Q: What does ML-r²SCAN give for TiGa5 (I4/mcm)?
A: The C12 is 57 GPa.

Q: What does ML-r²SCAN give for Si(VO4)F (I-4)?
A: The C12 is 4 GPa.

Task: estimate the ML-r²SCAN result for ordered RuGe0.5Si1.5 (C222_1).
Answer: C12 109 GPa

Q: What does ML-r²SCAN+U give for Rb2NaRuO4 (P21/m)?
A: The C12 is 29 GPa.

Task: estimate the ML-r²SCAN result for EuTe2O6 (Cmcm).
Answer: C12 36 GPa

Task: estimate the ML-r²SCAN result for SrYNaSe2S (Cmcm).
Answer: C12 26 GPa

Task: estimate the ML-r²SCAN result for HfNi3Mo2C4 (P63mc).
Answer: C12 185 GPa

Q: What does ML-r²SCAN give for Cu2HgIn2Se5 (Cm)?
A: The C12 is 37 GPa.

Q: What does ML-r²SCAN give for La12Hf2Al6Ag3 (Pbca)?
A: The C12 is 33 GPa.

Task: estimate the ML-r²SCAN result for Pd2MnSr (P4/mmm).
Answer: C12 57 GPa

Q: What does ML-r²SCAN give for Ir4Mo4Cr (Fmmm)?
A: The C12 is 166 GPa.

Q: What does ML-r²SCAN give for Sc3ZrPt12 (P4/mmm)?
A: The C12 is 175 GPa.

Q: What does ML-r²SCAN give for Mg2Sc3TiS8 (R-3m)?
A: The C12 is 58 GPa.

Q: What does ML-r²SCAN give for YSc2IrAu2In3 (Amm2)?
A: The C12 is 94 GPa.

Task: estimate the ML-r²SCAN result for TiIr4Pd3 (I4/mmm).
Answer: C12 205 GPa

Task: estimate the ML-r²SCAN result for Gd7YO12 (I212121).
Answer: C12 110 GPa